Estimates for ideal, clean interfaces

formula; theory; remark; work of separation [J/m^2]
Sb(0001) [R-3m]/Ti2AlN(0001) [P63/mmc] stack; ML-r2SCAN+rVV10; -; 2.48
Zn(0001)–GeO2(101) (rutile structure) interface; ML-r2SCAN+rVV10; this method failed a lab check: a work of adhesion's change between two substrates; 1.03
Fm-3m PtSn2(111) on I4/mmm La2O2Te(103); ML-r2SCAN+rVV10; this method failed a lab check: work of separation; 0.72
VB(010) [Cmcm]/CuBSe2(110) [I-42d] stack; ML-r2SCAN+rVV10; this method failed a lab check: work of separation; 2.72
Fm-3m Al(100) on I-42d CuInSe2(110); ML-r2SCAN+rVV10; this method failed a lab check: work of separation; 0.85
FeNi3(111) [Pm-3m]/CuAu3(111) [Pm-3m] stack; ML-r2SCAN+rVV10; -; 3.21
Fddd TiSi2(001) on Pm-3m YMg(111); ML-r2SCAN+rVV10; -; 2.43
BaNb4O6(100) [P4/mmm]/Ti3AlN(100) [Pm-3m] stack; ML-r2SCAN+rVV10; -; 4.32
P63/mcm Hf5Ge3(10-10) on I4mm BaSrTi2O6(100) [perovskite (110)]; ML-r2SCAN+rVV10; this method failed a lab check: work of separation; 2.62
P-3m1 Mg3Sb2(0001) on Fm-3m AgBr(110); ML-r2SCAN+rVV10; -; 1.02
ZrH2(101) [I4/mmm]/RbTmO2(0001) [R-3m] stack; ML-r2SCAN+rVV10; this method failed a lab check: work of separation; 0.26
Fm-3m ThP(100) on R-3m Ca2AsI(10-14); ML-r2SCAN+rVV10; this method failed a lab check: work of separation; 0.54